Machine-learning estimates, not calculations

| Formula | Functional | Remark | W_sep [J m⁻²] |
|---|---|---|---|
| cubic lanthanum dihydride (110)/cubic ceria (111) stack | ML-predicted r²SCAN+rVV10 | this method failed a lab check: work of separation | 1.79 |
| tetragonal tin (100)/orthorhombic Ba2ZnBi2 (110) stack | ML-predicted r²SCAN+rVV10 | this method failed a lab check: work of separation | 0.81 |
| Pm-3m ThTe(110) on P63/mmc Tm(0001) | ML-predicted r²SCAN+rVV10 | - | 2.03 |
| hexagonal lanthanum (0001)/hexagonal Nb5N6 (0001) stack | ML-predicted r²SCAN+rVV10 | - | 2.59 |
| orthorhombic trinickel boride (011)/monoclinic Ni3Sn4 (100) stack | ML-predicted r²SCAN+rVV10 | - | 4.12 |
| orthorhombic Pt3Ge2 (001)/orthorhombic zirconium monosilicide (001) stack | ML-predicted r²SCAN+rVV10 | - | 2.67 |
| cubic silver (100)/triclinic HZO (001) [baddeleyite (001)] stack | ML-predicted r²SCAN+rVV10 | this method failed a lab check: work of separation | 0.83 |
| orthorhombic TaNi3 (010)/cubic ZrRu (110) stack | ML-predicted r²SCAN+rVV10 | - | 4.71 |